All values below are estimates from a machine-learned model of what the named method would give, not calculations or measurements. Some random noise has been added.

Question: For Fe on Ga's site next to interstitial Zn in wurtzite GaN (P63mc), what is the pair binding energy (energy released on pairing) for neutral defects in ML-estimated HSE06? Answer: 2.5 eV.
The ML-estimated HSE06 data give the binding energy of the complex for neutral pair from neutral constituents (isolated defects minus complex) for the Ag_i-Sb_O associate in rutile titanium dioxide as 2.39 eV.
The predicted association energy (neutral pair from neutral constituents, energy cost of separating the pair) for Sb_Ga–Ag_Ga in gallium arsenide, using ML-estimated HSE06, is 2.0 eV.
ML-estimated HSE06 predicts the binding energy Eb (neutral defects, energy released on pairing) for a defect pair of Bi substituting for B and a missing B atom (Bi_{B}–V_{B}) in cubic BAs (#216) to be about 2.4 eV.
The E_bind (positive if bound) for neutral defects that ML-estimated HSE06 assigns to a Hf–Pd defect pair (Hf_Cd–Pd_i) in zinc-blende CdTe is 1.38 eV.
The ML-estimated HSE06 functional places the complex binding energy (positive = bound) for neutral pair from neutral constituents for the Sc–Cl complex (Sc_i–Cl_i) in monoclinic Ga2O3 at 2.8 eV.
We consider the chlorine–cobalt complex (Cl_i–Co_i) in 3C-SiC, for which the ML-estimated HSE06 complex binding energy (positive means attraction) for neutral defects is 1.84 eV.
The ML-estimated HSE06 prediction for the binding energy E_b (neutral defects, positive means attraction) of As on O's site next to Sb on O's site in cubic Sc2O3 (Ia-3) is 1.1 eV.
The ML-estimated HSE06 prediction for the binding energy (positive if they attract) (between neutral defects) of a vacancy of As next to interstitial Cu in zinc-blende AlAs (F-43m) is 1.45 eV.
If you need the binding energy for the C adatom in the first coordination shell of an added Li atom on top of the layer in WSe₂ monolayer (remark: all defects neutral), ML-estimated HSE06 gives 2.13 eV.
What does ML-estimated HSE06 give for the binding energy E$_{b}$ for neutral defects (isolated defects minus complex) of the magnesium–sodium complex (Mg$_\text{Hf}$–Na$_\text{i}$) in ferroelectric orthorhombic hafnium oxide? about 5.86 eV.
The entry for the 1NN complex of the Al_W substitutional defect with an adsorbed Zn atom in WS₂ monolayer records the ML-estimated HSE06 binding energy (separated minus paired, all defects neutral) as about 1.9 eV.
With the ML-estimated HSE06 functional, the complex binding energy (energy released on pairing) for neutral defects for the N(O)-Alᵢ complex in MgO (magnesia) works out to 5.4 eV.
Question: For a nearest-neighbor Ge(In)–N(O) pair in bixbyite indium(III) oxide, what is the E_b (neutral defects, > 0 is attractive) in ML-estimated HSE06? Answer: about 2.5 eV.
With ML-estimated HSE06, the binding energy (positive if they attract) (between neutral defects) for the Co_In–V_O center in indium gallium zinc oxide (InGaZnO₄) (#10, alloy in an ordered configuration) is -0.36 eV.
